{"compound": "BaSrOTe", "space_group": "P4/nmm", "method": "ML-r2SCAN+rVV10", "predicted band gap [eV]": 2.1}
{"compound": "Cs6TeS2", "space_group": "No. 15", "method": "ML-r²SCAN", "predicted band gap [eV]": 2.1}